Calculated results with some random noise added

Q: What does approximate HSE06 give for the S_O-N_i pair in monoclinic HfO2 (remark: S_O–N_i(-1) can rearrange into a lower defect; S_O–N_i(-3) may not be converged; S_O–N_i can rearrange into a lower defect; a level of S_O–N_i may be missing)?
A: The -1/-3 level below the conduction band minimum is 2.17 eV.

Q: What does approximate HSE06 give for the 1NN complex of the Mn_Ga substitutional defect with an extra N atom between lattice sites in wurtzite GaN in P63mc?
A: The E_C − ε(+1/0) is 2.23 eV.